Surrogate-model predictions

surrogate r2SCAN+rVV10 predicts that orthorhombic GeSe(100) with a rhombohedral MgCO3(10-14) overlayer has an ideal work of separation (W_sep) of 0.31 J m-2.

surrogate r2SCAN+rVV10 predicts that F-43m CdTe(110) on Pnma GeSe(100) has an ideal work of separation (W_sep) of 0.27 J m-2.

surrogate r2SCAN+rVV10 gives cubic Si(111) with a distorted antiperovskite Ca3AsN(110) overlayer an ideal work of separation (W_sep) of 1.69 J m-2.

surrogate r2SCAN+rVV10 predicts that tetragonal TlInTe2(100) with a cubic BAs(110) overlayer has an ideal work of separation (W_sep) of 0.4 J m-2.

surrogate r2SCAN+rVV10 predicts that R-3c LaCuO3(10-14) on Pnma SrTa2O6(100) (remark: this method failed a lab check: work of separation) has an ideal work of separation (W_sep) of 2.31 J m-2.

surrogate r2SCAN+rVV10 gives A15 W(110) with an orthorhombic Pt2Ge3(100) overlayer an ideal work of separation (W_sep) of 4.35 J m-2.

surrogate r2SCAN+rVV10 predicts that orthorhombic Fe3Al2Si4(010) with a tetragonal MoO2(001) overlayer has an ideal work of separation (W_sep) of 2.39 J m-2.

surrogate r2SCAN+rVV10 gives monoclinic MoTe2(001) with a hexagonal MoP(0001) overlayer an ideal work of separation (W_sep) of 2.21 J m-2.

surrogate r2SCAN+rVV10 predicts that chalcopyrite AgAlTe2(101) with a trigonal GeO2(10-10) overlayer has an ideal work of separation (W_sep) of 1.72 J m-2.

surrogate r2SCAN+rVV10 predicts that hexagonal close-packed Os(10-11) with an orthorhombic SrSn(001) overlayer has an ideal work of separation (W_sep) of 2.57 J m-2.

surrogate r2SCAN+rVV10 gives rhombohedral Ti2O3(01-12) with a C15 PrPt2(110) overlayer an ideal work of separation (W_sep) of 2.18 J m-2.

surrogate r2SCAN+rVV10 gives cubic BaSnO3(100) with a pyrite-type PdAs2(110) overlayer (remark: this method failed a lab check: work of separation) an ideal work of separation (W_sep) of 0.98 J m-2.

surrogate r2SCAN+rVV10 gives cubic BaSnO3(110) with a cubic Co2MnGa(100) overlayer (remark: this method failed a lab check: work of separation) an ideal work of separation (W_sep) of 2.62 J m-2.

surrogate r2SCAN+rVV10 gives hexagonal ZnS(0001)A with a Mn5Si3-type Ti5Si3(0001) overlayer (remark: this method failed a lab check: work of separation) an ideal work of separation (W_sep) of 2.55 J m-2.

surrogate r2SCAN+rVV10 gives I4/mmm ZrAl3(101) on R-3m Ba3Nb2O8(01-12) (remark: this method failed a lab check: work of separation) an ideal work of separation (W_sep) of 1.04 J m-2.

surrogate r2SCAN+rVV10 gives tetragonal ScVO4(100) with a stannite-type Cu2CdSnTe4(101) overlayer an ideal work of separation (W_sep) of 0.33 J m-2.